According to ML-r2SCAN, Mg$_3$Zr$_3$Sc$_6$Te$_2$As$_7$ [No. 62] has an elastic tensor component C$_{13}$ of 51 GPa. At the ML-r2SCAN level, TaFeNbPt [P3m1] shows a mass per unit volume of 13.8 g/cc. According to ML-r2SCAN+rVV10, Cs$_3$Na$_2$TeP$_3$ [No. 64] (T = 300 K) has a % of heat-carrying phonon scattering from 4ph processes of 11.3. At the ML-r2SCAN+rVV10 with HSE06 band edges level, LaSb (100) on top of La$_2$SiO$_5$ (010) (remark: this method failed a lab check) shows a hole barrier height of 4.12 eV. At the ML-r2SCAN level, Hf$_2$Ni$_3$Si [No. 194] shows an elastic tensor component C$_{11}$ of 347 GPa. At the ML-DD-r2SCANH with spin-orbit coupling level, CsKMgF$_4$ [No. 62] shows a bandgap difference (lowest direct − fundamental, DD-r2SCANH) of 0.007 eV. At the ML-r2SCAN level, La$_3$Cu$_8$AgPt$_8$ [No. 87] shows a T$_D$ of 249 K. At the ML-r2SCAN level, Ca$_2$Pt$_2$Rh$_3$Ga$_4$ [No. 69] shows an elastic anisotropy (universal index) of 0.253.